Machine-learning estimates (not calculations)

We ran ML-r²SCAN+rVV10 with HSE06 band edges on a SiTe2(0001) contact on SrSi6N8(100) (remark: this method failed a lab check) and found that its ΦBn is 1.88 eV.
When a TiC(100) contact on RuAl2(001) is calculated with ML-r²SCAN+rVV10 with HSE06 band edges (remark: this method failed a lab check), the ΦBn is 0.63 eV.